Approximate values from a learned model for real and hypothetical materials (not simulated directly)

ML-DFT-r2SCAN predicts that a N17 Ta1 Zn9 Zr7(100) slab (P-1) has a surface energy of 1.3 J/m2. ML-RPBE gives the (111) surface of YMnSb3 (Pbcm) an adsorption energy of S by RPBE of -1.1 eV.